Estimates, from a fitted model

Table. ML-estimated refractive index.
TlGaSe1.5S0.5 | 2.86
LiBrO₃ (R3m) | 1.72
KIOF4 | 1.48
ScRbF₄ | 1.44
Sc₀.₄₄Al₀.₅₆N | 2.38
Re0.15Ru0.85O2 | 1.32
Li₄ZnCl₂O₂ | 1.68
F₂ | 1.41
Na2CuH6Ru2O9 | 2.03
NbBiS4 (Pna21) | 3.62
RbLiC₂N₂ | 1.43